Calculated results with some random noise added

Compound  Symmetry  Case  Method  Remark  Result
α-Al2O3  R-3c  Si on Al's site next to Ti on Al's site  approximate HSE06  -  (3−/4−) defect level above the top of the valence band 8.36 eV
ferroelectric orthorhombic HfO2  -  Ta–Al defect pair (Ta_Hf–Al_Hf)  approximate HSE06  some electrons of Al_Hf–Ta_Hf(-3) may be the host's own  (2−/3−) defect level above the top of the valence band 5.06 eV